Approximate values from a learned model for real and hypothetical materials (not first-principles results)

ML-r2SCAN+rVV10 with HSE06 band edges predicts that h-BN monolayer/ZrTe2 (remark: this method failed a lab check) has an electron barrier of 3.85 eV.

ML-r2SCAN+rVV10 with HSE06 band edges predicts that arsenene monolayer/Hf(0001) (remark: this method failed a lab check) has an electron barrier of 1.07 eV.

ML-r2SCAN+rVV10 with HSE06 band edges predicts that PdS2 monolayer/W(110) (remark: this method failed a lab check) has an electron barrier of 1.11 eV.

ML-r2SCAN+rVV10 with HSE06 band edges gives BiOBr monolayer/Ta2Se (remark: this method failed a lab check) an electron barrier of -0.41 eV.

ML-r2SCAN+rVV10 with HSE06 band edges gives Bi2Te3 monolayer/NbSe2 (remark: this method failed a lab check) an electron barrier of 0.37 eV.

ML-r2SCAN+rVV10 with HSE06 band edges predicts that PdS2 monolayer/Re(0001) (remark: this method failed a lab check) has an electron barrier of 0.92 eV.

ML-r2SCAN+rVV10 with HSE06 band edges gives ZrNCl monolayer/Zn(0001) (remark: this method failed a lab check) an electron barrier of 0.20 eV.

ML-r2SCAN+rVV10 with HSE06 band edges gives GeSe monolayer/Ca2N (remark: this method failed a lab check) an electron barrier of 0.83 eV.

ML-r2SCAN+rVV10 with HSE06 band edges gives monolayer HfSe2 on Au(111) (remark: this method failed a lab check) an electron barrier of 0.25 eV.

ML-r2SCAN+rVV10 with HSE06 band edges gives SnS monolayer/Ru(0001) (remark: this method failed a lab check) an electron barrier of 0.82 eV.

ML-r2SCAN+rVV10 with HSE06 band edges predicts that PtS2 monolayer/TaC(100) (remark: this method failed a lab check) has an electron barrier of 0.75 eV.

ML-r2SCAN+rVV10 with HSE06 band edges gives α-In2Se3 monolayer (octahedral In down)/Cd(10-10) (remark: this method failed a lab check) an electron barrier of -0.53 eV.

ML-r2SCAN+rVV10 with HSE06 band edges predicts that monolayer PtTe2 on graphite (remark: this method failed a lab check) has an electron barrier of 0.63 eV.

ML-r2SCAN+rVV10 with HSE06 band edges gives PtSe2 monolayer/V(110) (remark: this method failed a lab check) an electron barrier of 1.48 eV.

ML-r2SCAN+rVV10 with HSE06 band edges gives BiOCl monolayer/VSe2 (remark: this method failed a lab check) an electron barrier of 0.55 eV.

ML-r2SCAN+rVV10 with HSE06 band edges gives α-In2Se3 monolayer (octahedral In down)/NbSe2 (remark: this method failed a lab check) an electron barrier of 0.34 eV.

ML-r2SCAN+rVV10 with HSE06 band edges gives α-In2Se3 monolayer (tetrahedral In down)/Cd(0001) (remark: this method failed a lab check) an electron barrier of 0.08 eV.

ML-r2SCAN+rVV10 with HSE06 band edges gives monolayer Sb2Te3 on NbSe2 (remark: this method failed a lab check) an electron barrier of 0.55 eV.

ML-r2SCAN+rVV10 with HSE06 band edges gives InSe monolayer/Bi(0001) (remark: this method failed a lab check) an electron barrier of 0.26 eV.

ML-r2SCAN+rVV10 with HSE06 band edges predicts that InSe monolayer/Re(0001) (remark: this method failed a lab check) has an electron barrier of 0.68 eV.

ML-r2SCAN+rVV10 with HSE06 band edges gives WS2 monolayer/Os(10-10) (remark: this method failed a lab check) an electron barrier of 0.86 eV.

ML-r2SCAN+rVV10 with HSE06 band edges gives antimonene monolayer/Ru(11-20) (remark: this method failed a lab check) an electron barrier of 1.01 eV.

ML-r2SCAN+rVV10 with HSE06 band edges predicts that SnS monolayer/Cd(10-10) (remark: this method failed a lab check) has an electron barrier of 0.84 eV.

ML-r2SCAN+rVV10 with HSE06 band edges predicts that WSi2N4 monolayer/Sn(101) (remark: this method failed a lab check) has an electron barrier of 1.09 eV.

ML-r2SCAN+rVV10 with HSE06 band edges gives monolayer PdS2 on Sc(0001) (remark: this method failed a lab check) an electron barrier of 1.25 eV.

ML-r2SCAN+rVV10 with HSE06 band edges gives HfSe2 monolayer/NbSe2 (remark: this method failed a lab check) an electron barrier of 0.88 eV.

ML-r2SCAN+rVV10 with HSE06 band edges gives HfS2 monolayer/Ti(10-10) (remark: this method failed a lab check) an electron barrier of 0.62 eV.

ML-r2SCAN+rVV10 with HSE06 band edges gives monolayer PdS2 on Cu(110) (remark: this method failed a lab check) an electron barrier of 0.57 eV.

ML-r2SCAN+rVV10 with HSE06 band edges gives monolayer GeSe on Sb(0001) (remark: this method failed a lab check) an electron barrier of 1.05 eV.

ML-r2SCAN+rVV10 with HSE06 band edges predicts that HfS2 monolayer/PdBi2 (remark: this method failed a lab check) has an electron barrier of 0.24 eV.

ML-r2SCAN+rVV10 with HSE06 band edges predicts that monolayer PbI2 on PtTe2 (remark: this method failed a lab check) has an electron barrier of 0.13 eV.

ML-r2SCAN+rVV10 with HSE06 band edges predicts that PbI2 monolayer/PtTe (remark: this method failed a lab check) has an electron barrier of 0.56 eV.